Within ML-r2SCAN+rVV10, CuZn(110) on Li3PO4(010) (lithiophosphate structure) (remark: this method failed a lab check) is found to have a work of separation of 0.48 J m⁻².
Within ML-r2SCAN, averaged at 300 K, over all directions, cubic CsTiCN5 (space group #215) is found to have an average hole effective mass of 1.07 m_e.
Within ML-r2SCAN+rVV10, a monoclinic B6H8N4Cu(100) slab (space group #15) is found to have a valence band maximum below the vacuum level of 5.00 eV.
Within ML-DFT-HSE06, a cubic AgAl5Se8(110) slab (space group #216) (from the bulk band edges) is found to have a valence band maximum below the vacuum level of 5.79 eV.
Within ML-r2SCAN+rVV10, amorphous Si76B24 oxynitride with 66% N (remark: a learned potential made the glass) is found to have a Young's modulus (Y) of 176 GPa.
largely disordered AgAl/amorphous ZrO2 was studied in ML-DFT-r2SCAN (remark: a learned potential made the glass; this method failed a lab check), where its gate electrode EWF equals 3.62 eV.
Sr_Sn in orthorhombic SrAu2SnSe4 (space group #23) was studied in ML-r2SCAN+rVV10 with HSE06 band edges (remark: further charges may be stable), where its (+/0) donor level above the valence band equals 0.01 eV.
triclinic LuCuSiPt2 (space group #2) was studied in ML-DFT-r2SCAN, where its rigidity modulus equals 51 GPa.
Within an ML model of a learned potential, amorphous Al43Sr31As26 oxide is found to have a ρ of 3.64 g/cc.
orthorhombic ZrPd8Pt2S (space group #65) was studied in ML-DFT-r2SCAN, where its rigidity modulus equals 49 GPa.
Within ML-r2SCAN+rVV10 with HSE06 band edges, Re(0001) on Bi2O3(−101) (bismite structure) is found to have an electron barrier height of 1.32 eV.
cubic SrThPt4 (space group #216) was studied in ML-DFT-r2SCAN, where its bulk modulus K equals 158 GPa.
Within ML-r2SCAN+rVV10, Fm-3m Co(110) on P-3m1 Pr2O3(01-11) (remark: this method failed a lab check) is found to have a work of separation of 1.59 J m⁻².
N on O's site in Sr2CuGaO3S (space group P4/nmm) (in the growth that favours it most) was studied in ML-r2SCAN with HSE06 band edges (remark: further charges may be stable), where its formation energy with the Fermi level at midgap equals 3.05 eV.
trigonal Ti2Al3Zn (space group #162) was studied in ML-DFT-r2SCAN, where its estimated band-gap energy equals 0.00 eV.
Within ML-DFT-r2SCAN, amorphous Si30.6Al5Sc3.1O37.4N23.9 (remark: a learned potential made the glass) is found to have an estimated electronic gap counting tail states of 3.12 eV.
amorphous Ta47Si33B14Ti6 oxide was studied in ML-r2SCAN with HSE06's shift (remark: a learned potential made the glass; this method failed a lab check), where its estimated optical band gap (Tauc) equals 4.82 eV.
Within ML-DFT-r2SCAN, a trigonal LuMg2N2(10-18) slab (space group #164) is found to have a r²SCAN adsorption energy of H of -1.01 eV.
Within ML-DFT-r2SCAN, monoclinic Ce10Pa2C9N3 (space group #6) is found to have a formation energy per atom of -0.71 eV per atom.
amorphous SiO2/HfO2 with an oxide layer of 50% Ga and 50% P, at 3.6×10¹⁴ cations/cm² was studied in ML-DFT-r2SCAN (remark: a learned potential made the glass; this method failed a lab check; the HfO2 is largely crystalline), where its gate threshold voltage shift equals -0.156 V.
orthorhombic Rb4Hf2Bi3As3Se15 (space group #62) was studied in ML-r2SCAN+rVV10, where its mh equals 1.87 m_e.
orthorhombic Y3LaSe6 (space group #36) was studied in ML-DFT-r2SCAN, where its electron effective mass m* equals 0.87 m_e.
The (C_H + H_C) defect complex in triclinic C14H10O5 (space group #2) (charge: 0) was studied in ML-DFT-r2SCAN, where its energy cost of swapping two nearby atoms equals 1.12 eV.
Within ML-r2SCAN with HSE06's shift, amorphous Hf17.4La13.1Si5O64.5 (remark: a learned potential made the glass; this method failed a lab check) is found to have an estimated optical band gap (Tauc) of 5.64 eV.